Estimates for ideal, clean interfaces

crystal & theory & remark & result \\
\hline
film of Al(001) on Nb-ended 211 MAX-structured Nb2AlC(0001) & ML-estimated r²SCAN+rVV10 & this method has passed no lab check, and failed one on pairs that react & work of interfacial separation per unit area 4.3 J/m² \\
hexagonal Hf(0001) deposited on hexagonal Y5Ge3(10-10) & ML-estimated r²SCAN+rVV10 & - & interface separation energy 3 J/m² \\
scheelite CaWO4(112) deposited on monoclinic Ta2O5(110) & ML-estimated r²SCAN+rVV10 & - & interface separation energy 0.8 J/m² \\
rhombohedral MoB2(01-12) deposited on hexagonal LaCu2(10-10) & ML-estimated r²SCAN+rVV10 & - & interface separation energy 3.5 J/m² \\
tetragonal BaMoO4(001) deposited on cubic RuS2(100) & ML-estimated r²SCAN+rVV10 & - & interface separation energy 1.2 J/m² \\
film of Cu(111) on lithium niobate-structured LiTaO3(11−20) & ML-estimated r²SCAN+rVV10 & this method failed a lab check: a work of adhesion's change between two substrates & work of interfacial separation per unit area 0.9 J/m² \\
orthorhombic PtGe2(110) deposited on rhombohedral Bi2Te2S(0001) & ML-estimated r²SCAN+rVV10 & this method failed a lab check: work of separation & interface separation energy 0.3 J/m² \\
film of La(001) on Mo-ended A15-structured Mo3Si(110) & ML-estimated r²SCAN+rVV10 & this method has passed no lab check, and failed one on pairs that react & work of interfacial separation per unit area 3.2 J/m² \\